Machine-learning estimates, not calculations

| Crystal | Space group | System | Method | Result |
|---|---|---|---|---|
| rutile GeO2 | P4_2/mnm, No. 136 | Na_Ge-Sr_Ge complex | ML-predicted HSE06 hybrid DFT | binding energy (positive if they attract) (between neutral defects) 2.46 eV |
| monoclinic Ga2O3 | - | Mo_Ga-Mn_i complex | surrogate HSE06 hybrid DFT | binding energy (positive if they attract) (Fermi level at the conduction band's bottom) 0.5 eV |
| HfSiO4 | I41/amd | Al on Si's site next to S on O's site | ML-predicted HSE06 hybrid DFT | binding energy (positive if they attract) (Al_Si(+1) + S_O(+4) → Al_Si–S_O(+5)) 3.14 eV |
| θ-Al2O3 | C2/m | N on O's site next to interstitial Na | ML-estimated HSE06 hybrid DFT | binding energy (positive if they attract) (N_O(-1) + Na_i(+1) → N_O–Na_i(0)) 0.84 eV |
| zinc-blende GaAs | - | In_Ga-Sr_Ga complex | ML-HSE06 hybrid DFT | binding energy (positive if they attract) (In_Ga(0) + Sr_Ga(+1) → In_Ga–Sr_Ga(+1)) 0.02 eV |
| zinc-blende ZnS | - | Ag_Zn-Hf_Zn complex | ML-estimated HSE06 hybrid DFT | binding energy (positive if they attract) (Ag_Zn(-1) + Hf_Zn(0) → Ag_Zn–Hf_Zn(-1)) 0.21 eV |
| diamond cubic Si | Fd-3m | Al on Si's site next to interstitial vanadium (V, which isn't a vacancy) | surrogate HSE06 hybrid DFT | binding energy (positive if they attract) (between neutral defects) 1.69 eV |
| zinc-blende GaP | - | O_P-O_i complex | surrogate HSE06 hybrid DFT | binding energy (positive if they attract) (between neutral defects) 0.82 eV |